ML-DD-r2SCANH with spin-orbit coupling gives Ag2Al2GeS6 (Cc) an excess of the least direct gap over the band gap by DD-r2SCANH of 0.023 eV.